Surrogate-model predictions

monoclinic HfO2 (P21/c), Al on Hf's site next to a vacancy of Hf | surrogate HSE | binding energy (positive if they attract) (between neutral defects): 1.17 eV
alpha-Al₂O₃, Al_O-La_Al complex | surrogate HSE | binding energy (positive if they attract) (between neutral defects): 1.09 eV
ZrSiO₄ (I4₁/amd), C_Zr-Ca_Zr complex | ML-predicted HSE | binding energy (positive if they attract) (C_Zr(+1) + Ca_Zr(0) → C_Zr–Ca_Zr(+1)): 1.32 eV
zircon-type HfSiO₄, Na_Si-Cuᵢ complex | ML-predicted HSE (remark: shallow levels aren't counted) | transition level below conduction band (-1/-2): 3.74 eV